We used a machine-learned model to estimate what the named method would give for every value below; these are not calculations or measurements. Some random noise has been added.

For the bulk-to-interface transfer energy (dopant energy at the best interface site minus that in the semiconductor) for an extra Al atom between lattice sites at the plane of contact between YIn (relaxed from COD 1539397) and Ge(110) (remark: an idealized interface), the ML-predicted r²SCAN value is about -2.82 eV.
When interstitial Cu at the NiSb/SiGe(100) interface (remark: an idealized interface) is treated with ML-predicted r²SCAN, the solute segregation energy (energy with the dopant at its preferred interface site less that with it in the semiconductor) is -1.50 eV.
Applied to an extra Ti atom between lattice sites sitting between the La film and the Si(100) surface (remark: an idealized interface), ML-predicted r²SCAN gives the best-site segregation energy as -1.1 eV.
Method: ML-predicted HSE06; property: binding energy of the complex for neutral pair from neutral constituents (positive if bound); structure: the S-N pair (SSi–NGe) in zincblende SiGe (F4̄3m, alloy in an ordered configuration); value: about 2.88 eV.
Turning to substitutional In located at the Si(100)/EuSi2 boundary (remark: an idealized interface), the ML-predicted r²SCAN segregation energy (dopant energy at the best interface site minus that inside the semiconductor) amounts to -1.7 eV.
In the ML-predicted HSE06 description of diamond cubic elemental silicon (Fd-3m) containing one O atom in an interstitial position attached to a vacancy decorated with two Al on adjacent substitutional sites, the trapping energy (energy released when the neutral cluster binds one more neutral interstitial) is 2.95 eV.
As for Ta on Al's site next to interstitial H in rhombohedral LaAlO3 (R-3c), the E_bind for neutral defects (> 0 is attractive) with ML-predicted HSE06 comes out at 1.3 eV.
Evaluating the segregation energy (minimum dopant energy over interface sites minus its energy within the semiconductor) for N substituting for Ge at the buried interface of Y (hcp)-covered Ge(111) (remark: an idealized interface) with ML-predicted r²SCAN gives -4.35 eV.
According to ML-predicted HSE06, the binding energy of the complex for neutral defects (energy cost of separating the pair) for a complex of a niobium interstitial defect and a calcium atom occupying a gallium lattice site in zinc-blende gallium monophosphide equals 2.6 eV.
At the ML-predicted HSE06 level, the binding energy (drop in energy from two distant neutral defects to one neutral pair) for Pt occupying one Mo site paired with an extra N atom on the monolayer at nearest-neighbour distance in MoSe2 monolayer is 1.34 eV.
Estimated relaxed separation work for Sn(100)/LiNbO3(11-20) with a sheet density of 1.1e15 F atoms per cm² between film and substrate (remark: not checked against measurements) (ML-predicted r²SCAN): 0.8 J/m^2.
ML-predicted HSE06 puts the binding energy Eb (neutral defects, > 0 is attractive) for Ta on Ge's site next to Zr on Ge's site in diamond-cubic Ge (Fd-3m) at about 2.0 eV.
In the case of the chlorine-scandium pair (ClSi–ScSi) in elemental silicon (Si), the pair binding energy (energy cost of separating the pair) for neutral defects from ML-predicted HSE06 is 3.1 eV.
Next is substitutional Mn on the Ge site paired with substitutional La on the Si site in zinc-blende SiGe (ordered mixed crystal), where ML-predicted HSE06 puts the binding energy E$_{b}$ (positive means attraction) for neutral defects at 1.66 eV.
If you need the Eb (neutral defects, positive = bound) for Ca on La's site next to interstitial Ni in hexagonal La2O3 (P-3m1), ML-predicted HSE06 gives 4.64 eV.
For reference, the ML-predicted r²SCAN separation energy per unit area (after relaxation, impurity kept on the side that minimizes the energy) for LiTaO3(10-10) coated with Cr(110), with a sheet density of 9.9e14 B atoms per cm² at the boundary (remark: not checked against measurements) is about 1.71 J/m^2.
When Si on a lattice site next to Cu at an interstitial site in diamond-cubic germanium is treated with ML-predicted HSE06, the E_b (positive if bound) for neutral pair from neutral constituents is 0.39 eV.
In the ML-predicted r²SCAN description of As at a site normally held by Si at the Er/Si(110) interface (remark: an idealized interface), the segregation energy (final minus initial energy as the dopant leaves the semiconductor interior for the best interface site) is -1.0 eV.
